Approximate values from a learned model.

CrWSbO6 (C2) was studied in ML-r2SCAN, where its intensity of the strongest infrared line equals 1848 km/mol.

Within ML-r2SCAN+U and HSE06, Ba4YScW2O12 (P2_1/m) is found to have an intensity of the strongest infrared line of 2852 km/mol.

Sr2LaSc2SbTe8 (P-1) was studied in ML-r2SCAN+rVV10 and r2SCAN, where its intensity of the strongest infrared line equals 807 km/mol.

Within ML-r2SCAN and HSE06, CuMg(TeO4)2 (P2_1/c) is found to have an intensity of the strongest infrared line of 1263 km/mol.

Within ML-r2SCAN+rVV10 and r2SCAN, barium titanium sulfide (Pnma) is found to have an intensity of the strongest infrared line of 1719 km/mol.

Within ML-r2SCAN+rVV10 and r2SCAN, SrCa3Te4 (R-3) is found to have an intensity of the strongest infrared line of 805 km/mol.

Cd5Zr3Pa2O15 (Cm) was studied in ML-r2SCAN, where its intensity of the strongest infrared line equals 3535 km/mol.

MgBeSe2 (I-42d) was studied in ML-r2SCAN, where its intensity of the strongest infrared line equals 582 km/mol.

Within ML-r2SCAN+U and HSE06, KLi7CrNiBrO7 (Cm) is found to have an intensity of the strongest infrared line of 1291 km/mol.

Within ML-r2SCAN+rVV10 and r2SCAN, Cu2Ga2Te3O (C2) is found to have an intensity of the strongest infrared line of 705 km/mol.

Ti2O(VO4)2 (P-1) was studied in ML-r2SCAN, where its intensity of the strongest infrared line equals 4661 km/mol.

Mg2CrWO6 (P1) was studied in ML-r2SCAN+U and HSE06, where its intensity of the strongest infrared line equals 1328 km/mol.

Ba2ZrSi2O8 (P4bm) was studied in ML-r2SCAN, where its intensity of the strongest infrared line equals 2412 km/mol.

BaTiMnV2O8 (P21/m) was studied in ML-r2SCAN+U and HSE06, where its intensity of the strongest infrared line equals 2278 km/mol.

Nb3Sb(PO4)6 (Pc) was studied in ML-PBEsol+U, where its intensity of the strongest infrared line equals 6793 km/mol.

Within ML-r2SCAN, NaBa3PaO6 (R-3c) is found to have an intensity of the strongest infrared line of 2304 km/mol.

Within ML-r2SCAN+rVV10 and r2SCAN, CsErCdTe3 (Cmcm) is found to have an intensity of the strongest infrared line of 240 km/mol.

Rb4ZrH12PbO12 (P-1) was studied in ML-r2SCAN, where its intensity of the strongest infrared line equals 5173 km/mol.

SrV2Ni4SeO13 (P-1) was studied in ML-r2SCAN+U and HSE06, where its intensity of the strongest infrared line equals 2030 km/mol.

Within ML-r2SCAN, Lu2Se2O7 (C2/m) is found to have an intensity of the strongest infrared line of 1846 km/mol.

Within ML-r2SCAN, CaScO(BO3) (Ccc2) is found to have an intensity of the strongest infrared line of 1197 km/mol.

CdCuSnO4 (Imma) was studied in ML-r2SCAN+U and PBEsol+U, where its intensity of the strongest infrared line equals 982 km/mol.

CrTiNbO6 (P4_2nm) was studied in ML-r2SCAN+U and PBEsol+U, where its intensity of the strongest infrared line equals 3593 km/mol.

Ca2Hf3Ni3O10 (I-4m2) was studied in ML-r2SCAN+U and HSE06, where its intensity of the strongest infrared line equals 3265 km/mol.